Machine-learning estimates, not calculations

surrogate r2SCAN+rVV10 predicts that Y2C (0001) [R-3m]/TiH2 (101) [I4/mmm] has a work of separation of 2.01 J/m2.
surrogate r2SCAN+rVV10 gives Cu3Sn (100) [Pmmn]/Cu (111) [Fm-3m] a work of separation of 2.72 J/m2.
surrogate r2SCAN+rVV10 gives Al (110) [Fm-3m]/Cs2S (100) [Pnma] (remark: this method failed a lab check: work of separation) a work of separation of 0.33 J/m2.
surrogate r2SCAN+rVV10 predicts that TaB2 (10-12) [P6/mmm]/SrMg2As2 (0001) [P-3m1] (remark: this method failed a lab check: work of separation) has a work of separation of 1.85 J/m2.